Estimates, from a fitted model

Columns: ML-estimated linear thermal expansivity [10⁻⁶/K]; ML-estimated melting point T_m [K]; ML-estimated modulus of rigidity [GPa]
YSc3Ag = 12.5, 1290, 26.8
Zn0.5856Ni0.0244Mn0.45Fe1.94O4 = 8.2, 1696, 59
Cu2H2SeBr4O2 (space group Cmc21) = 23.8, 487, 8.1
Mn3Ni0.98Cu0.02N0.87 (space group Pm-3m) = 12.6, 1431, 83
Nb3C2 = 6.9, 2993, 142
Cr2Te0.95W0.05O6 = 5.0, 1870, 116
CoNiFeO4 = 9.0, 1677, 63
Na0.99Ca0.07Fe0.93O2 = 11.9, 1501, 43.5
RbNb3Sn = 14.4, 1528, 28.2
V0.38Mo0.62 = 7.0, 2356, 89
Ta0.8F0.2 = 7.6, 2458, 86
CdMg(GeO3)2 = 7.7, 1625, 61
Au0.82Y0.18N = 10.4, 1130, 31.5
In0.33Pd1.67 = 12.4, 1583, 51
SnB6 = 5.5, 1782, 81
neodymium digermanate (Nd2Ge2O7) = 8.2, 1739, 56
CaCu3Zr3.91Fe0.09O12 = 8.3, 1997, 94
Rb3WBr7 = 32.5, 766, 5.9
EuInO3 (space group Pnma) = 8.4, 2086, 67
Rh0.08Te0.92 = 19.9, 752, 17.6
CsYb(MoO4)2 (space group C2/c) = 11.3, 1520, 27.7
Pb0.88Cd0.12Te = 20.6, 1106, 22.4
LaNi6Sn7 = 13.4, 1366, 52
CdBr3 (space group Pmmn) = 29.5, 658, 8.2